Approximate values from a learned model (not first-principles results).

With ML-r2SCAN+rVV10, we obtain for an Al(100) contact to 1L-ZrS3 an unrelaxed work of adhesion of 0.7 J m⁻².

Calculations on hexagonal RbFe(HAsO3)2 (#186) with ML-r2SCAN+U yield a m_h* of 2.3 mₑ.

Calculations on Fe in contact with GaSb(110) with ML-r²SCAN yield an energy per unit interface area of 3.4 J m⁻².

Calculations on amorphous Si33.4Sr3.3O49.3N13.9 with ML-r²SCAN (remark: a learned potential made the glass) yield a per-atom formation energy of -2.5 eV per atom.

With ML-HSE06, we obtain for a vacant P site (Va_P) in hexagonal Ba3(BO3)P (#194) (remark: further charges may be stable) a (+/0) charge transition level above the VBM of 2.2 eV.

Calculations on BaYAuSe3 (Cmcm) with ML-r2SCAN+rVV10 yield a modulus of rigidity (G) of 25 GPa.

With ML-r²SCAN, we obtain for tetragonal Cr2NiPt9 (#123) an electrical resistivity at 300 K of 26 micro-ohm cm.

Calculations on cubic MgInCoCu (#225) with ML-r²SCAN yield a plasma energy of 4.9 eV.

With ML-r²SCAN, we obtain for TiSb on ZnO(0001) an energy per unit interface area of -2.4 J m⁻².

With ML-r²SCAN, we obtain for the (100) facet of orthorhombic K5Li2NdF10 (#62) a surface energy γ of 0.4 J m⁻².

Calculations on a vacant Rb site (Va_Rb) in rhombohedral RbErO2 (#166) (in the growth limit that most favours this defect) with ML-r2SCAN with HSE06 band edges (remark: further charges may be stable) yield a defect formation energy E^f for a mid-gap Fermi level of -0.5 eV.

With ML-r²SCAN, we obtain for a dilute solid solution of scandium in hexagonal Zr (#191) a dissolution energy from the elemental solute of 0.0 eV.

With ML-r²SCAN, we obtain for trigonal Y6MnP2S14 (#143) an electron effective mass m* of 2.2 mₑ.

With ML-r2SCAN+rVV10, we obtain for a Cs2ZrCl6(111)/SiO2(101) (P4_12_12) stack (remark: this method failed a lab check) a work per unit area to separate the interface into two free surfaces of 0.8 J m⁻².

Calculations on orthorhombic HfPd3In2 (#65) with ML-r²SCAN yield an estimated E_g of 0.0 eV.

With ML-r2SCAN+rVV10, we obtain for triclinic AgGaI3Br (#1) (remark: without LO-TO splitting) a maximum zone-center phonon frequency (no LO-TO splitting) of 230 1/cm.

With ML-r2SCAN+rVV10, we obtain for monolayer GaS on Al(110) an unrelaxed work of adhesion of 0.3 J m⁻².

With ML-r2SCAN with HSE06 band edges, we obtain for an Al substitutional on Ge (Al_Ge) in trigonal Li2GeS3 (#164) (remark: further charges may be stable) a (0/-) charge transition level above the VBM of 0.3 eV.

Calculations on monoclinic Y7AlIn7BiO24 (#15) with ML-r2SCAN, quasi-harmonic to first order yield a r²SCAN orientation-averaged coefficient of linear thermal expansion at 300 K of 8 10⁻⁶/K.

With ML-r2SCAN+U, we obtain for triclinic Co7TaO12 (#1) (temperature: 300 K) an isotope-pure lattice thermal conductivity (LTC) of 12 W m-1 K-1.

With ML-r²SCAN, we obtain for monoclinic Sr6La2AlCu2 (#12) a plasma energy of 1.6 eV.

With ML-r2SCAN+rVV10, we obtain for triclinic NdTl3Sb3RhS7 (#2) a m_h* of 1.0 mₑ.

Calculations on cubic Zn8PtTe7 (#216) with ML-r²SCAN yield an estimated E_g of 0.6 eV.

With ML-r²SCAN, we obtain for the (110) facet of triclinic Co6Cu3Ni12RuRh2 (#1) a surface energy γ of 2.3 J m⁻².

With ML-r2SCAN with HSE06 band edges, we obtain for Mg2Er on β-Ga2O3(-201) (remark: this method failed a lab check; 4f levels left out) an E_c − E_F at the interface of -0.3 eV.

With ML-r²SCAN, we obtain for the (100) facet of monoclinic YTaO4 (#14) a valence band maximum below the vacuum level of 6.5 eV.

With ML-r²SCAN, we obtain for HfSi on AlSb(001) an energy per unit interface area of 1.3 J m⁻².

With ML-r2SCAN+rVV10 with HSE06 band edges, we obtain for Zn(0001) on CaWO4(001) an E_c − E_F at the interface of 1.0 eV.

Calculations on amorphous Hf0.8In0.2N1.27 on 4H-SiC with ML-r2SCAN with hybrid band edges (remark: a learned potential made the glass; this method failed a lab check) yield a conduction band step from 4H-SiC to Hf0.8In0.2N1.27 of -0.6 eV.

Calculations on the amorphous SiO2/HfO2 interface modified by an oxide layer of 75 at.% Al and 25 at.% Ra on a cation basis with ML-r²SCAN (remark: a learned potential made the glass; this method failed a lab check; the HfO2 is largely crystalline) yield a V_th shift of -0.33 V.

Calculations on amorphous Al22.8La17.2O60 with ML-HSE06 (remark: a learned potential made the glass) yield an estimated band gap (tail states included) of 5.2 eV.

With ML-r²SCAN, we obtain for the amorphous SiO2/HfO2 interface modified by an oxide layer of 50 at.% Ca and 50 at.% Na on a cation basis (remark: a learned potential made the glass; this method failed a lab check; the HfO2 is largely crystalline) a V_th shift of -1.26 V.